Estimated by a model fitted to DFT

Compound	Space group	System	Method	Remark	Result
diamond cubic Si	Fd-3m	Ga on Si's site next to interstitial Be	ML-HSE06	-	pair binding energy (Ga(Si)[-] + Be(i)[0] ⇌ (Ga(Si)–Be(i))[-], > 0 is attractive) 0.15 eV
hexagonal La2O3	P-3m1	C on La's site next to interstitial vanadium (V, which isn't a vacancy)	surrogate HSE06	shallow levels aren't counted	charge-state transition level (3-/4-) referenced to the VBM 4.42 eV
α-Al2O3	-	Ba(Al)–C(Al)	ML-predicted HSE06	-	pair binding energy (Ba(Al)[-] + C(Al)[3-] + 2 e⁻ ⇌ (Ba(Al)–C(Al))[6-], > 0 is attractive) 1.52 eV
diamond-cubic Ge	Fd-3m	N on Ge's site next to P on Ge's site	ML-predicted HSE06	-	pair binding energy (N(Ge)[-] + P(Ge)[+] ⇌ (N(Ge)–P(Ge))[0], > 0 is attractive) 1.1 eV
GeO2	P42/mnm, no. 136	interstitial Sr diffusion, rutile, q = +2	surrogate HSE06	-	migration barrier 0.7 eV
HfO2	Pca21	P on O's site next to W on Hf's site	ML-estimated HSE06	shallow levels aren't counted	charge-state transition level (-/2-) referenced to the VBM 4.97 eV
monoclinic ZrO2	-	Y(Zr)–Li(i)	ML-estimated HSE06	-	pair binding energy (Y(Zr)[0] + Li(i)[+] ⇌ (Y(Zr)–Li(i))[+], > 0 is attractive) 0.16 eV
SiC	P63mc, no. 186	In–vacancy pair moving on the Si sublattice, 4H, q = -2	ML-r²SCAN	-	migration barrier 3.66 eV
CuAu-type In0.5Ga0.5As	-	Mg(Ga)–O(As), ordered alloy structure	ML-HSE06	-	pair binding energy (Mg(Ga)[-] + O(As)[+] ⇌ (Mg(Ga)–O(As))[0], > 0 is attractive) 1.21 eV
α-SnO	P4/nmm, no. 129	B(Sn)–Zr(Sn)	ML-predicted HSE06	-	pair binding energy (neutral defects, > 0 is attractive) 0.14 eV
alpha-quartz SiO2	P3221, no. 154	B(Si)–Te(O)	surrogate HSE06	-	pair binding energy (B(Si)[-] + Te(O)[0] ⇌ (B(Si)–Te(O))[-], > 0 is attractive) 1.01 eV
AlN	P63mc, no. 186	interstitial Sr diffusion, wurtzite, q = +2	surrogate r²SCAN	-	migration barrier 1.13 eV
GaSb	F-43m	Zr migration by the vacancy mechanism, zinc-blende, on Ga's site, paired with a vacancy of Ga, charge -2	estimated r²SCAN	-	migration barrier 1.9 eV
bixbyite In2O3	Ia-3, no. 206	C(O)–Mn(i)	ML-predicted HSE06	-	pair binding energy (C(O)[2+] + Mn(i)[0] + 2 e⁻ ⇌ (C(O)–Mn(i))[0], > 0 is attractive) 1.38 eV
wurtzite GaN	P63mc, no. 186	F(i)–Li(i)	ML-estimated HSE06	-	pair binding energy (EF = Ev + Eg/2, > 0 is attractive) 0.91 eV
zircon-type ZrSiO4	-	P(Si)–Co(i)	ML-predicted HSE06	-	pair binding energy (P(Si)[+] + Co(i)[+] ⇌ (P(Si)–Co(i))[2+], > 0 is attractive) -0.22 eV